Calculated results with some random noise added

approximate HSE06 predicts that an As_N-C_Ga pair in wurtzite GaN (remark: As_N–C_Ga(+5) may not be converged; As_N–C_Ga can rearrange into a lower defect) has an Eb for As_N (q = +1) + C_Ga (q = +2) + 2 h⁺ ⇌ (As_N-C_Ga) (q = +5) (positive if bound) of 2 eV.